compound; symmetry; case; method; remark; result
KS3; #15; -; ML-r²SCAN and r²SCAN+rVV10; -; phonon contribution to the static permittivity 2.0
Pb4(CO3)Cl6·H2O; #11; -; ML-r²SCAN+rVV10; -; cell volume per atom 19 A^3/atom
P63/mmc Mo2GaC(0001) on P42/mnm SnO2(100); -; -; ML-r²SCAN+rVV10 with HSE06 band edges; this method failed a lab check; EF − Ev at the interface 3.2 eV
La2Pt4Al3Bi; C2/m; -; ML-r2SCAN meta-GGA; -; minimum Drude plasma frequency over polarization directions 2.2 eV
YCu2In; #63; -; ML-r2SCAN meta-GGA; -; imaginary permittivity ε″ at 633 nm 15
ScIrS; #198; V_S defect, in the growth that favours it most; ML-r²SCAN with HSE06 band edges; further charges may be stable; formation energy E_f of the defect with charge -1 for a Fermi level at the top of the valence band 3.2 eV
Y3B; P6322; -; ML-r2SCAN meta-GGA; -; imaginary dielectric function ε2 (interband only) at 1 eV 24
tetragonal CuGaS2(103) on tetragonal CuGaSe2(110); -; -; ML-r²SCAN+rVV10 with HSE06 band edges; -; electron barrier from the substrate into the film 0.6 eV
K7Al3In21Pt5Au14; #44; -; ML-r2SCAN meta-GGA; -; R(450 nm) 57 %
Cu8O; #139; -; ML-r2SCAN meta-GGA; -; R(450 nm) 51 %
CaNiGe3; I4mm; -; ML-r2SCAN meta-GGA; -; transverse elastic wave velocity vt 2.6 km s⁻¹
LaAcO2(O2); #12; -; ML-r2SCAN meta-GGA; -; r2SCAN band gap without spin-orbit coupling 3.8 eV
ScIr5Bi2; #71; -; ML-r2SCAN meta-GGA; -; root-mean-square Fermi velocity 3.8 ×10⁵ m/s
Ti10Si3C2Se5; #166; -; ML-r²SCAN+rVV10; -; elastic constant C12 69 GPa
TiPd7O16; Immm; -; ML-r2SCAN meta-GGA; -; elastic constant C44 82 GPa
NbSb; #109; -; ML-r2SCAN meta-GGA; -; Pugh's ratio B/G 1.8